Rough figures, taken from calculations and perturbed at random

wurtzite zinc(II) oxide, oxygen divacancy by approximate HSE06 => association energy ((Vac_O-Vac_O)[0] from Vac_O[0] + Vac_O[0], isolated defects minus complex) 0.04 eV
HfZrO₄ (hafnium zirconate) (Pc), substitutional Al impurity at the Zr site neighboring a substitutional W impurity at the Hf site, compositionally ordered alloy by approximate HSE06 => association energy ((Al_Zr-W_Hf)[2+] from Al_Zr[0] + W_Hf[2+], isolated defects minus complex) 0.66 eV
hexagonal gallium(III) nitride, substitutional Cd impurity at the Ga site neighboring F in an interstitial position by approximate HSE06 (remark: Cd_Ga–F_i(+1) can rearrange into a lower defect; Cd_Ga–F_i can rearrange into a lower defect; F_i can rearrange into a lower defect) => association energy (E_F at the VBM, isolated defects minus complex) 0.59 eV
monoclinic HfO2 (P21/c), In on Hf's site next to Ti on Hf's site by approximate HSE06 (remark: the host may rearrange around In_Hf–Ti_Hf(+1)) => (+/0) CTL above the VBM 0.09 eV